Estimated by a model fitted to DFT

With ML-DFT-r2SCAN, we obtain for C migration by the vacancy mechanism in HfO2 (P21/c) (monoclinic, on O's site, paired with a vacancy of O, charge -2) a migration barrier of 3.23 eV.
Calculations on interstitial vanadium diffusion in zircon-type ZrSiO4 (+5 charge state) with ML-DFT-HSE06 yield a migration barrier of 1.29 eV.
With surrogate DFT-r2SCAN, we obtain for B_i diffusion in orthorhombic YF3 (-1 charge state) a migration barrier of 1.06 eV.
Calculations on Ca migration by the interstitial mechanism in AlAs (F-43m) (zinc-blende, charge +2) with surrogate DFT-r2SCAN yield a migration barrier of 1.56 eV.
Calculations on Ta_i diffusion in zinc-blende ZnS (+5 charge state) with surrogate DFT-HSE06 yield a migration barrier of 1.97 eV.
With ML-estimated DFT-r2SCAN, we obtain for Ga-vacancy-assisted migration of Ga-site Ca in zinc-blende GaP (-4 charge state) a migration barrier of 2.23 eV.
Calculations on Cl_i diffusion in wurtzite GaN (+3 charge state) with surrogate DFT-r2SCAN yield a migration barrier of 1.42 eV.
With ML-predicted DFT-r2SCAN, we obtain for O-vacancy-assisted migration of O-site As in rutile SnO2 (-1 charge state) a migration barrier of 3.15 eV.